Machine-learning estimates, not calculations

Calculations on carbon at an interstitial site complexed with nickel at an interstitial site in Si with ML-estimated HSE06 yield a binding energy Eb for neutral pair from neutral constituents (positive means attraction) of 0.88 eV.

Calculations on Fe on La's site next to Hf on La's site in hexagonal La2O3 (space group P-3m1) with ML-predicted HSE06 yield a binding energy Eb for Fe(La)′′′ + Hf(La)^• → (Fe(La)–Hf(La))′′ (positive means attraction) of 0.66 eV.

Calculations on a lithium substitutional on zinc complexed with a tungsten substitutional on zinc in SeZn with ML-estimated HSE06 yield a binding energy Eb for Fermi energy at mid-gap (positive means attraction) of 0.7 eV.

With surrogate HSE06, we obtain for an aluminum substitutional on cadmium complexed with an oxygen substitutional on tellurium in CdTe a binding energy Eb for Al(Cd)^• + O(Te)^× + 2 e⁻ → (Al(Cd)–O(Te))′ (positive means attraction) of 0.17 eV.

With estimated HSE06, we obtain for Zn on Ge's site next to interstitial Li in diamond-cubic Ge (space group Fd-3m) a binding energy Eb for Fermi energy at mid-gap (positive means attraction) of 0.71 eV.

With ML-predicted HSE06, we obtain for C on F's site next to Na on Ca's site in CaF2 (space group Fm-3m) a binding energy Eb for C(F)^× + Na(Ca)′ → (C(F)–Na(Ca))′ (positive means attraction) of 0.28 eV.

With surrogate HSE06, we obtain for Ag on Hf's site next to interstitial C in monoclinic HfO2 (space group P21/c) a binding energy Eb for Ag(Hf)′ + C(i)^•••• → (Ag(Hf)–C(i))^••• (positive means attraction) of 2.01 eV.

With surrogate HSE06, we obtain for an iodine substitutional on nitrogen complexed with carbon at an interstitial site in hexagonal BN a binding energy Eb for I(N)^•• + C(i)^× → (I(N)–C(i))^•• (positive means attraction) of 0.99 eV.

With surrogate HSE06, we obtain for a barium substitutional on indium complexed with a gallium-on-zinc antisite in GaInO4Zn (space group P2/m) (ordered mixed crystal) a binding energy Eb for Fermi energy at the valence band edge (positive means attraction) of -0.15 eV.

With ML-predicted HSE06, we obtain for a nitrogen-on-silicon antisite complexed with an yttrium substitutional on silicon in sinoite (N2OSi2) a binding energy Eb for N(Si)^• + Y(Si)′ → (N(Si)–Y(Si))^× (positive means attraction) of 1.87 eV.

With ML-HSE06, we obtain for a carbon substitutional on oxygen complexed with an iron substitutional on aluminum in sapphire (Al2O3) a binding energy Eb for C(O)^••• + Fe(Al)^× → (C(O)–Fe(Al))^••• (positive means attraction) of 1.52 eV.

Calculations on a lithium substitutional on zirconium complexed with an oxygen vacancy in monoclinic O2Zr with ML-predicted HSE06 yield a binding energy Eb for Li(Zr)′′′ + V(O)^× → (Li(Zr)–V(O))′′′ (positive means attraction) of 0.21 eV.

With ML-estimated HSE06, we obtain for a tantalum substitutional on aluminum complexed with vanadium at an interstitial site in AlN a binding energy Eb for Fermi energy at mid-gap (positive means attraction) of -0.3 eV.

With ML-HSE06, we obtain for O on N's site next to interstitial Cu in wurtzite GaN (space group P63mc) a binding energy Eb for neutral pair from neutral constituents (positive means attraction) of 1.18 eV.

With surrogate HSE06, we obtain for F on O's site next to Fe on Cu's site in Cu2O (space group Pn-3m) a binding energy Eb for neutral pair from neutral constituents (positive means attraction) of 1.17 eV.

With estimated HSE06, we obtain for Si on Ga's site next to Ta on Ga's site in zinc-blende GaP (space group F-43m) a binding energy Eb for Si(Ga)^• + Ta(Ga)^•• → (Si(Ga)–Ta(Ga))^••• (positive means attraction) of -0.69 eV.